crystal & method & remark & result \\
\hline
ThN(100) (Fm-3m)/CsBr(110) (Pm-3m) interface & ML-r²SCAN+rVV10 with HSE06 band edges & this method failed a lab check & Schottky barrier height for electrons 0.77 eV \\
Mg0.25Zn0.75Se–Si0.9375Ge0.03125Sn0.03125 heterointerface (substrate: Ge(110)) & ML-HSE06 + SOC & this method failed a lab check & valence band offset Ev(Zn0.75Mg0.25Se) − Ev(Si0.9375Ge0.03125Sn0.03125) -1.21 eV \\